Estimates, from a fitted model

Columns: ML-estimated Debye temperature θ_D [K]; ML-estimated bulk modulus K [GPa]; ML-estimated volume per atom [Å³]; ML-estimated formation enthalpy [eV per atom]; ML-estimated melting temperature T_m [K]
Ce0.7Nd0.3 is 138 23.5 34.0 -0.06 922
SrCoFe2O5 is 433 129 11.89 -2.0 1627
InCo3 is 286 144 13.16 0.02 1327
Sr8Ga25.33C20.67 is 453 102 14.96 -0.09 1398
LuSiNi is 323 129 16.05 -0.9 1851
CsBeSb is 205 26.4 32.4 -0.31 1202
Mn2.66Rh2.5Mg2.5B2 is 404 134 13.07 -0.40 1437
tetragonal Nb18.768Ge3.9Pd1.632Rh5.7 (space group P4_2/mnm) is 356 213 16.44 -0.41 1963